Surrogate-model predictions

Calculations on Pm-3m TbZn(110) on I4/mmm WSi2(101) with ML-predicted r²SCAN+rVV10 yield a work of separation of 3.12 J/m². With ML-predicted r²SCAN+rVV10, we obtain for the Fe (111)/Ni3Si (110) interface a work of separation of 5.21 J/m². With ML-predicted r²SCAN+rVV10, we obtain for the Pd7Se2 (10-1)/Rh2P (100) interface a work of separation of 3.22 J/m². Calculations on the TaN (11-20) [P-6m2]/BaNb7O9 (001) interface with ML-predicted r²SCAN+rVV10 yield a work of separation of 1.93 J/m². With ML-predicted r²SCAN+rVV10, we obtain for the SiTe2 (0001)/LaRhO3 (110) interface (remark: this method failed a lab check: work of separation) a work of separation of 1.06 J/m². With ML-predicted r²SCAN+rVV10, we obtain for the Ni3Ge (111)/Rb2Te (111) interface (remark: this method failed a lab check: work of separation) a work of separation of 0.67 J/m². Calculations on Pnma NiSi(001) on P4/mmm MnPt(110) with ML-predicted r²SCAN+rVV10 yield a work of separation of 3.39 J/m². Calculations on the HoHg (100)/BiOI (001) interface with ML-predicted r²SCAN+rVV10 (remark: this method failed a lab check: work of separation) yield a work of separation of 1.47 J/m². With ML-predicted r²SCAN+rVV10, we obtain for the YVO4 (110)–AgMg (110) interface (remark: this method failed a lab check: a work of adhesion's change between two substrates) a work of separation of 0.84 J/m². Calculations on P-3m1 PtSe2(0001) on P-6m2 NbN(10-11) with ML-predicted r²SCAN+rVV10 yield a work of separation of 2.08 J/m². Calculations on the Sr (10-11)/RbHoO2 (10-14) interface with ML-predicted r²SCAN+rVV10 (remark: this method failed a lab check: work of separation) yield a work of separation of 0.79 J/m². Calculations on the Ti (10-11)/Mo3Ga (111) interface with ML-predicted r²SCAN+rVV10 yield a work of separation of 5 J/m². With ML-predicted r²SCAN+rVV10, we obtain for the CaO (100)/GaGeTe (0001) interface a work of separation of 0.35 J/m². With ML-predicted r²SCAN+rVV10, we obtain for P4/nmm PaAs2(001) on P63mc CdS(10-10) (remark: this method failed a lab check: work of separation) a work of separation of 0.86 J/m². With ML-predicted r²SCAN+rVV10, we obtain for the TiSi2 (010) [Fddd]/Ru (0001) interface a work of separation of 4.6 J/m². Calculations on the Pt3Ge2 (100)/Mo (110) interface with ML-predicted r²SCAN+rVV10 yield a work of separation of 4.14 J/m². Calculations on the TiIr3 (100)/Ta2Si (101) interface with ML-predicted r²SCAN+rVV10 yield a work of separation of 5.59 J/m². Calculations on I4/mcm Nb5Ge3(211) on P63/mmc Be(0001) with ML-predicted r²SCAN+rVV10 yield a work of separation of 3.19 J/m². Calculations on the SrAg5 (0001)/Ti3InN (100) interface with ML-predicted r²SCAN+rVV10 yield a work of separation of 1.98 J/m². With ML-predicted r²SCAN+rVV10, we obtain for the SrNb4O6 (001)/CdTe (100) interface (remark: this method failed a lab check: work of separation) a work of separation of 0.91 J/m². Calculations on the GaF3 (10-14)/Cu3TaTe4 (110) interface with ML-predicted r²SCAN+rVV10 yield a work of separation of 0.67 J/m². Calculations on Pnma PtGe(011) on P63/mmc Re(10-10) with ML-predicted r²SCAN+rVV10 yield a work of separation of 3.28 J/m². With ML-predicted r²SCAN+rVV10, we obtain for the HoHg (110)/Zr5Te6 (11-20) interface a work of separation of 1.73 J/m². With ML-predicted r²SCAN+rVV10, we obtain for the YbIn (110)/Bi2GeTe4 (0001) interface (remark: this method failed a lab check: work of separation) a work of separation of 1.04 J/m². With ML-predicted r²SCAN+rVV10, we obtain for the LiPb (01-12)/Pd3Sn (111) interface a work of separation of 1.73 J/m². With ML-predicted r²SCAN+rVV10, we obtain for the HfW2 (100)/ThNi2 (10-11) interface a work of separation of 4.34 J/m². Calculations on the Mo3Si (100)/ferroelectric orthorhombic ZrO2 (100) interface with ML-predicted r²SCAN+rVV10 (remark: this method failed a lab check: work of separation) yield a work of separation of 2.09 J/m². With ML-predicted r²SCAN+rVV10, we obtain for the Ho (0001)/NaScO2 (10-14) interface (remark: this method failed a lab check: work of separation) a work of separation of 1.21 J/m². With ML-predicted r²SCAN+rVV10, we obtain for the FePt (101)/GdAlO3 (110) interface (remark: this method failed a lab check: work of separation) a work of separation of 1.23 J/m². With ML-predicted r²SCAN+rVV10, we obtain for the cubic TaN (100)/La2GeI2 (0001) interface (remark: this method failed a lab check: work of separation) a work of separation of 0.54 J/m². With ML-predicted r²SCAN+rVV10, we obtain for the Sc2Se3 (001)/Y3TaO7 (100) interface a work of separation of 1.05 J/m². Calculations on the Ba2ZnN2 (001)/tetragonal BaTiO3 (100) interface with ML-predicted r²SCAN+rVV10 yield a work of separation of 3.11 J/m².